Estimated by a model fitted to DFT

At the ML-r²SCAN+rVV10 level, Ti(0001)/Co2B(211) shows an interfacial work of separation of 5.37 J m-2.